These calculated values have been blurred a little, so none is exact

approximate HSE predicts that the Sb_Si-V_Si associate in zincblende SiGe (ordered mixed crystal) (remark: Sb_Si–v_Si(0) can rearrange into a lower defect; Sb_Si–v_Si can rearrange into a lower defect) has an E_b (energy cost of separating the pair) for (Sb_Si–V_Si)[0] from Sb_Si[+] + V_Si[-] of 0.73 eV.
approximate r²SCAN predicts that Li migration by the interstitial mechanism in GeO2 (P3121) (α-quartz, charge +1) has an E_m along [0 0 1] of 0.22 eV.
approximate HSE gives the Sc_Hf-Y_Hf associate in HfZrO4 (HZO) (Pc) (ordered mixed crystal) a charge-state transition level (0/2-) referenced to the VBM of 1.1 eV.
approximate HSE predicts that the As_Ge-F_i associate in diamond-cubic germanium has an E_b (energy cost of separating the pair) for (As_Ge–F_i)[0] from As_Ge[+] + F_i[-] of 0.23 eV.
approximate r²SCAN gives Pt_i migration in Ga2O3 (gallium(III) oxide) (C2/m) (β-phase, 2+ charge state) an E_m along [0 1 0] of 0.92 eV.
approximate HSE gives the C_N-P_Si associate in β-silicon nitride an E_b (energy cost of separating the pair) for (C_N–P_Si)[0] from C_N[-] + P_Si[+] of 1.57 eV.
approximate HSE predicts that the Sb_Si-Sn_Si associate in diamond cubic silicon (Fd-3m) has an E_b (energy cost of separating the pair) for n-type limit, E_F = E_c of 0.04 eV.
approximate HSE gives the N_Te-V_Te associate in zincblende zinc telluride (remark: the host may rearrange around N_Te–v_Te(-1); N_Te–v_Te can rearrange into a lower defect; v_Te can rearrange into a lower defect) an E_b (energy cost of separating the pair) for (N_Te–V_Te)[-] from N_Te[-] + V_Te[0] of 0.24 eV.
approximate HSE gives the B_Si-N_O associate in α-quartz silicon dioxide (P3221) an E_b (energy cost of separating the pair) for (B_Si–N_O)[2-] from B_Si[-] + N_O[-] of -1.53 eV.
approximate HSE gives the Ga_Mg-V_O associate in rocksalt magnesia an E_b (energy cost of separating the pair) for (Ga_Mg–V_O)[+] from Ga_Mg[+] + V_O[0] of 0.84 eV.
approximate HSE predicts that the V_Zn-V_Zn associate in zincblende zinc(II) selenide (F-43m) (remark: v_Zn–v_Zn can rearrange into a lower defect) has a charge-state transition level (2-/3-) referenced to the VBM of 1.17 eV.
approximate HSE predicts that diffusion of the Ga_Y-V_Y complex in YOF (yttrium oxyfluoride) (R-3m) (rhombohedral, 3- charge state) has a migration barrier within the (0 0 1) plane of 2.99 eV.
approximate HSE gives the Si_In-Ti_In associate in bixbyite indium(III) oxide (Ia-3) an E_b (energy cost of separating the pair) for neutral pair from neutral constituents of 0.18 eV.
approximate HSE gives the Be_Al-Ti_Al associate in wurtzite aluminum nitride (P63mc) an E_b (energy cost of separating the pair) for E_F = E_v + E_g/2 of 0.8 eV.
approximate HSE gives the Al_Sn-In_Sn associate in rutile stannic oxide (remark: Al_Sn–In_Sn(+2) can rearrange into a lower defect; the host may rearrange around Al_Sn–In_Sn(+2)) an E_b (energy cost of separating the pair) for p-type limit, E_F = E_v of 0.48 eV.
approximate HSE gives Al on Zn's site next to a vacancy of Zn in wurtzite ZnO (P63mc) an E_b (energy cost of separating the pair) for neutral pair from neutral constituents of 2.49 eV.
approximate HSE gives the F_O-Si_Hf associate in HfSiO4 (hafnium orthosilicate) (I41/amd) a charge-state transition level (+/0) referenced to the VBM of 4.98 eV.
approximate HSE predicts that the B_C-V_C associate in 3C-silicon carbide has a charge-state transition level (+/0) referenced to the VBM of 1.97 eV.
approximate HSE gives the N_O-H_i associate in InGaZnO4 (IGZO) (P2/m) (ordered mixed crystal) (remark: N_O–H_i(+5) may not be converged) a charge-state transition level (5+/0) referenced to the VBM of 0.6 eV.
approximate HSE gives the F_S-H_i associate in 2H-molybdenum disulphide a charge-state transition level (2+/0) referenced to the VBM of 0.53 eV.
approximate HSE predicts that In on Ga's site next to In on Ga's site in zinc-blende GaAs (F-43m) has an E_b (energy cost of separating the pair) for p-type limit, E_F = E_v of -0.03 eV.
approximate HSE predicts that the Hf_Al-Zr_Al associate in corundum (aluminum oxide) has a charge-state transition level (2+/+) under the CBM of 2.89 eV.
approximate HSE predicts that the Nb_Zr-Sc_Zr associate in m-zirconium dioxide has an E_b (energy cost of separating the pair) for n-type limit, E_F = E_c of -0.21 eV.
approximate r²SCAN predicts that La migration by the interstitial mechanism in Y2O3 (Ia-3) (bixbyite, charge +3) has a 3D migration energy barrier E_m of 1.86 eV.